Surrogate-model predictions

monoclinic CoGe (001) on a cubic HfMo2 (100) substrate by surrogate r2SCAN+rVV10 => work of separation 4.9 J/m²